Estimates for ideal, clean interfaces

C15 YPt2(110)/cubic HoTl(110) interface by ML-r2SCAN+rVV10 -> W_sep 3.11 J/m^2